Calculated results with some random noise added

According to approximate HSE06, Ga on Mg's site next to a vacancy of O in rock-salt MgO has a depth of the +1/0 level below the CBM of 0.64 eV.
According to approximate HSE06, a complex of aluminum replacing a gallium atom and a Be_Ga substitution in alpha-GaN has a transition level below conduction band (0/-1) of 3.26 eV.